Formula	Functional	Remark	ε(0)
As$_{31}$Se$_{32}$S$_{37}$ glass (at.%)	ML-r2SCAN meta-GGA	a learned potential made the glass	8.9
SiO$_2$–Bi$_2$O$_3$ glass (96.9 mol% SiO$_2$, 3.1 mol% Bi$_2$O$_3$)	ML-r2SCAN meta-GGA	a learned potential made the glass	4.24
Y$_{0.83}$Sr$_{0.17}$O$_{0.34}$N$_{0.72}$ glass	ML-r2SCAN meta-GGA	a learned potential made the glass	20.3
amorphous Ge39Sn28S22Si11	ML-r2SCAN meta-GGA	a learned potential made the glass	25.8
Hf$_{0.87}$Lu$_{0.13}$O$_{0.43}$N glass	ML-r2SCAN meta-GGA	a learned potential made the glass	25.1
SnO$_2$–ZnO–In$_2$O$_3$ glass (49.2 mol% SnO$_2$, 41.5 mol% ZnO, 9.3 mol% In$_2$O$_3$)	ML-r2SCAN meta-GGA	a learned potential made the glass	14.9
(In$_2$O$_3$)$_{0.325}$(SnO$_2$)$_{0.464}$(SiO$_2$)$_{0.212}$ glass	ML-r2SCAN meta-GGA	a learned potential made the glass	13.6
amorphous Al44Co19La19Si18 oxide	ML-r2SCAN meta-GGA	a learned potential made the glass	11.4